Estimated by a model fitted to DFT

With estimated HSE, we obtain for Be on Hf's site next to Ti on Hf's site in HfO2 (Pca21) a complex binding energy for Be(Hf)[2-] + Ti(Hf)[2-] → (Be(Hf)–Ti(Hf))[4-] (positive = bound) of -0.36 eV. Calculations on an aluminum substitutional on silicon paired with interstitial fluorine (Al(Si)–F(i)) in 4H-SiC with ML-HSE yield a complex binding energy for Al(Si)[1-] + F(i)[1-] → (Al(Si)–F(i))[2-] (positive = bound) of -0.27 eV. With ML-estimated HSE, we obtain for interstitial chlorine paired with a nitrogen interstitial (Cl(i)–N(i)) in wurtzite AlN a complex binding energy for Fermi level in the middle of the gap (positive = bound) of 2.11 eV.